Output of a DFT surrogate for materials that may not exist (not simulated directly).

With ML-r²SCAN with HSE06's shift, we obtain for non-crystalline 56HfO2–25SiO2–19MgO (mol%) (remark: a learned potential made the glass; this method failed a lab check) a predicted Tauc band gap of 5.80 eV.

Calculations on the Zn(0001)–BaSO4(100) interface with ML-r²SCAN+rVV10 (remark: this method failed a lab check) yield a work of separation of 0.35 J m-2.

With ML-r²SCAN with HSE06 band edges, we obtain for a Sc(Pr) center in Pr4Na5Si4O16F (space group I-4, #82) (remark: further charges may be stable; 4f levels left out) a charge-state transition level (1+/0) referenced to the VBM of 1.03 eV.

Calculations on Ge2Sb2S7 (space group P-1, #2) with ML-r2SCAN meta-GGA yield an elastic shear modulus of 7.6 GPa.

Calculations on non-crystalline Al0.46Si0.38La0.16O1.426N0.176 with an ML model of a learned potential yield a specific mass of 3.41 g/cm3.

With ML-r2SCAN meta-GGA, we obtain for crystalline Ba3ZrN4 on amorphous Al2O3 with 4.5 O/nm² between them (remark: a learned potential made the glass) a work of separation W_sep without relaxation of 2.57 J m-2.

Calculations on BaLaNiCu (space group R3m) with ML-r²SCAN+rVV10 yield a predicted bandgap energy of 0.00 eV.

Calculations on amorphous Si53Al29Y18 oxynitride with 37% N with ML-HSE06 hybrid DFT (remark: a learned potential made the glass) yield a predicted band gap including tail states of 4.42 eV.

With ML-r2SCAN meta-GGA, we obtain for MnAg2GeS4 (space group Pna21, #33) an electronic contribution to the dielectric constant of 6.28.

Calculations on V3Na2O8 (space group P4bm, #100) with ML-r²SCAN+U and HSE06 yield an electronic contribution to the dielectric constant of 3.31.

With ML-HSE06 + SOC, we obtain for the InxGa1−xAs (x = 0.75)/In0.375Al0.25Ga0.375As0.25P0.75 heterojunction, (110) orientation, at the in-plane lattice constant of Si0.125Ge0.875 (remark: this method failed a lab check) a ΔEc (In0.375Al0.25Ga0.375As0.25P0.75 relative to In0.75Ga0.25As) of 0.75 eV.

Calculations on TmAsSe (space group Pnma, #62) with ML-r2SCAN meta-GGA yield a resistivity ρ at 300 K of 53 uOhm cm.

Calculations on the CuPd(110)–Si-ended RuSi(111) interface with ML-r²SCAN+rVV10 (remark: this method failed a lab check) yield a work of separation of 3.35 J m-2.

Calculations on a Ti(Al) center in Al5As3S3 (space group Pmm2, #25) with ML-r²SCAN with HSE06 band edges (remark: further charges may be stable) yield a charge-state transition level (1+/0) referenced to the VBM of 0.93 eV.

Calculations on Mn3ZnCo4F16 (space group Pmna) with ML-r2SCAN meta-GGA yield an electron band mass of 1.26 mₑ.

Calculations on the (010) surface of MgBeB4C4 (space group Cm) with ML-r2SCAN meta-GGA yield an ionization energy of 4.66 eV.

Calculations on a Pm(Ga) center in Al2GaN3 (space group Cc, #9) with ML-r²SCAN with HSE06 band edges (remark: further charges may be stable; 4f levels left out) yield a charge-state transition level (1+/0) referenced to the VBM of 0.56 eV.

Calculations on IrCoLa (space group Imma, #74) with ML-r2SCAN meta-GGA yield a plasma energy ħω_p of 2.85 eV.

With ML-r²SCAN+U+rVV10, we obtain for Ga4Mn2O9 (001) (space group C2/c, #15) (from the bulk band edges) an ionization energy of 6.36 eV.

Calculations on Sr4SnS5 (space group I4) with ML-r²SCAN+rVV10 yield an elastic shear modulus of 30.9 GPa.

With ML-r2SCAN meta-GGA, we obtain for SrMg2F6 (space group Immm, #71) a ΔHf of -3.84 eV atom⁻¹.

Calculations on TiGaCuSeS2 (space group C2, #5) with ML-HSE06 hybrid DFT yield a predicted bandgap energy of 1.18 eV.

Calculations on the Ge/InxAl1−xAs (x = 0.5625) heterojunction, (001) orientation, at the in-plane lattice constant of In0.75Al0.25As with ML-HSE06 + SOC (remark: this method failed a lab check) yield a ΔEc (In0.5625Al0.4375As relative to Ge) of 0.36 eV.

With ML-r2SCAN meta-GGA, we obtain for non-crystalline 20.8Ga2O3–37.6HfO2–28.2ZnO–13.4Al2O3 (mol%) (remark: a learned potential made the glass) a static relative permittivity εr of 13.4.

Calculations on ThCa6C3O6F4 (space group Pnma, #62) with ML-r²SCAN+rVV10 yield a predicted bandgap energy of 1.56 eV.

Calculations on Ca vacancy migration in Nb2CaO6 (space group C2/c, #15) (ion charge: 2, path: the easiest) with ML-r²SCAN on a learned potential's paths yield a migration barrier of 1.66 eV.

With ML-r²SCAN+rVV10, we obtain for a film of P-3m1 ZrSe2(0001) on C2/c Bi2Ti4O11(201) (remark: this method failed a lab check) a work of separation of 0.27 J m-2.

Calculations on WTi2C3 (001) (space group C2/m, #12) with ML-r2SCAN meta-GGA yield a specific surface energy of 3.03 J m-2.

Calculations on PdRh2MgSc4 (10-14) (space group R-3m, #166) with ML-RPBE yield an energy of adsorption of CH3 (GGA-RPBE) of 0.26 eV.

Calculations on Al12Cd3Ga2Sb12Te5S6 (space group Cc) with ML-r²SCAN+rVV10 yield a ΔHf of -0.49 eV atom⁻¹.

Calculations on a film of Fd-3m LiZn(100) on I-42m Cu2CdGeTe4(110) with ML-r²SCAN+rVV10 (remark: this method failed a lab check) yield a work of separation of 1.40 J m-2.

With ML-r2SCAN meta-GGA, we obtain for PtPd2Ir2SnZr2 (space group P3m1, #156) a ΔHf of -0.77 eV atom⁻¹.